{"compound": "BaLaZnNbO6", "space_group": "P1", "method": "ML-r²SCAN", "electron effective mass m* [m_0]": 3.1}